Machine-learning estimates for known or invented materials (not calculations):

With ML-r2SCAN+rVV10 with HSE06 band edges, we obtain for a film of MoC(11-20) (P-6m2) on Li<sub>2</sub>O(111) (Fm-3m), lattice match 2 (remark: this method failed a lab check) a Schottky barrier to the conduction band of 3.5 eV. With ML-r2SCAN+rVV10 with HSE06 band edges, we obtain for Fdd2 Ba3P4(010) on P-3m1 ThCu2P2(10-11) a VBM of Ba<sub>3</sub>P<sub>4</sub> relative to ThCu<sub>2</sub>P<sub>2</sub> of -0.4 eV. With ML-DFT-r2SCAN, we obtain for Y<sub>6</sub>Al<sub>2</sub>CO (space group Fm-3m, No. 225) a plasma frequency of 3.0 eV. Calculations on Cu<sub>4</sub>SbP<sub>10</sub> (space group R3m, No. 160) with ML-DFT-r2SCAN yield an estimated band gap of 0.0 eV. With ML-r2SCAN+rVV10, we obtain for amorphous H46Ta49Ti5 at 2.091 g/cm³ (remark: a learned potential made the glass) a formation energy per atom of 0.0 eV/atom. With ML-r2SCAN with hybrid band edges, we obtain for a-Ti<sub>0.6</sub>Dy<sub>0.4</sub>O<sub>1.8</sub>/Ge (remark: a learned potential made the glass; this method failed a lab check; 4f levels left out) a CBM of Ti<sub>0.6</sub>Dy<sub>0.4</sub>O<sub>1.8</sub> relative to Ge of 1.7 eV. Calculations on a film of crystalline TaTiN<sub>2</sub> on a-SiO<sub>2</sub> with ML-DFT-r2SCAN (remark: a learned potential made the glass) yield a W<sub>sep</sub> (unrelaxed) of 0.4 J/m2. Calculations on a neutral missing Ta atom in Ta<sub>2</sub>PtSi<sub>3</sub> (space group P6/mmm, No. 191) (Ta-rich) with ML-DFT-r2SCAN yield an E<sub>f</sub> of 1.1 eV. Calculations on the (010) face of V<sub>2</sub>Se<sub>9</sub> (space group P-1, No. 2) (from the bulk band edges) with ML-DFT-HSE06 yield an ionization energy of 5.6 eV. With ML-DFT-HSE06, we obtain for Ca2SmB3O8 (space group #8) a high-frequency dielectric constant of 3.0. With ML-r2SCAN+rVV10 with HSE06 band edges, we obtain for Pm-3m MgAu(100) on P4/nmm BiOF(001) (remark: this method failed a lab check) a Schottky barrier to the conduction band of 0.2 eV. Calculations on LaGa<sub>3</sub>(BO<sub>3</sub>)<sub>4</sub> (space group R32, No. 155) (at 300 K) with ML-DFT-r2SCAN yield a κ<sub>lat</sub> without phonon-isotope scattering of 5 W/(m·K). Calculations on a substitutional N impurity at the O site in LaCuW<sub>2</sub>O<sub>8</sub> (space group P-1, No. 2) with an ML model of the study of a defect (r2SCAN, against HSE06's band edges, with one trapped carrier's self-interaction removed) (remark: further charges may be stable) yield a defect formation energy E<sub>f</sub> (E<sub>F</sub> at midgap, most favorable chemical potentials) of 2.5 eV. With ML-r2SCAN+rVV10, we obtain for VB(111) (Cmcm) deposited on Cd(0001) (P6<sub>3</sub>/mmc) (remark: this method failed a lab check) a work of separation of 1.9 J/m2. Calculations on Sn(100) in contact with Al<sub>2</sub>SiO<sub>5</sub>(101) with ML-r2SCAN+rVV10 with HSE06 band edges yield a Schottky barrier to the conduction band of 2.7 eV. With ML-DFT-r2SCAN, we obtain for Cr in the Ni matrix (T = 600 K) a free energy of solute segregation to grain boundaries of -0.2 eV.